Machine-learning estimates, not calculations

ML-predicted HSE06 gives the (La_Zn + Ca_Zn) complex in zinc-blende ZnSe (space group F-43m, cubic) a binding energy (Ca_Zn× + La_Zn• ⇌ (Ca_Zn-La_Zn)•, energy released on pairing) of 0.01 eV.
ML-estimated HSE06 gives the (Re_Hf + Al_Hf) complex in ferroelectric orthorhombic HfO2 a binding energy (Al_Hf′ + Re_Hf•• ⇌ (Al_Hf-Re_Hf)•, energy released on pairing) of 0.62 eV.
ML-HSE06 predicts that the (Cu_i + Hf_Mg) complex in periclase (MgO) has a binding energy (Hf_Mg•• + Cu_i• ⇌ (Hf_Mg-Cu_i)•••, energy released on pairing) of -0.65 eV.
ML-predicted HSE06 predicts that the (K_i + K_Si) complex in quartz (SiO2) (space group P3221, trigonal) has a binding energy (neutral defects, energy released on pairing) of 8.06 eV.
surrogate HSE06 predicts that the (Sn_C + Ru_C) complex in diamond (C) has a binding energy (Ru_C′ + Sn_C× ⇌ (Ru_C-Sn_C)′, energy released on pairing) of 0.5 eV.
ML-predicted HSE06 gives the (Cu_i + N_O) complex in HfZrO4 (space group Pc, monoclinic) (an ordered alloy) a binding energy (neutral defects, energy released on pairing) of 3.8 eV.
ML-predicted HSE06 predicts that the (V_O + Ti_Sn) complex in alpha-SnO (space group P4/nmm, tetragonal) has a binding energy (neutral defects, energy released on pairing) of -0.07 eV.
ML-HSE06 predicts that the (Mg_Al + K_La) complex in rhombohedral LaAlO3 has a binding energy (K_La′ + Mg_Al′ ⇌ (K_La-Mg_Al)′′, energy released on pairing) of 0 eV.
estimated HSE06 predicts that the (Co_i + Ti_Al) complex in corundum (Al2O3) has a binding energy (Ti_Al• + Co_i••• ⇌ (Ti_Al-Co_i)••••, energy released on pairing) of -1.25 eV.
ML-HSE06 gives the (Li_i + In_B) complex in h-BN a binding energy (neutral defects, energy released on pairing) of 2.07 eV.
surrogate HSE06 gives the (As_Si + Ag_Si) complex in diamond cubic Si a binding energy (neutral defects, energy released on pairing) of 1.42 eV.
surrogate HSE06 gives Be on In's site next to interstitial F in bixbyite In2O3 (space group Ia-3) a binding energy (Fermi level at the conduction band minimum, energy released on pairing) of -0.22 eV.